# Surrogate-model predictions for real and hypothetical materials (not calculations)

the Co host with Nb solute at T = 700 K was studied in ML-r2SCAN, where its segregation free energy at grain boundaries (ΔF_seg) equals -0.54 eV.